Within ML-r²SCAN and r²SCAN+rVV10, Mg2Al2O3S2 (P-3m1) is found to have a high-frequency dielectric constant of 3.62.
Within ML-hybrid DFT (HSE06), Na2YIO6 (P21/c) is found to have a high-frequency dielectric constant of 3.24.
TlIn2Mo6O12 (Cc) was studied in ML-DFT (r2SCAN), where its r2SCAN electronic dielectric constant equals 8.2.
BaY2SnSe6 (P-1) was studied in ML-r²SCAN and r²SCAN+rVV10, where its high-frequency dielectric constant equals 6.56.
CaLa2Cu2ZnSb4 (I-42d) was studied in ML-r²SCAN and r²SCAN+rVV10, where its high-frequency dielectric constant equals 19.3.
Na8Ca4SnGeP8 (P1) was studied in ML-DFT (r2SCAN), where its high-frequency dielectric constant equals 6.68.
Within ML-hybrid DFT (HSE06), SnBr2 (C2/m) is found to have a high-frequency dielectric constant of 5.33.
BiScSe3 (P21/m) was studied in ML-DFT (r2SCAN), where its r2SCAN electronic dielectric constant equals 9.9.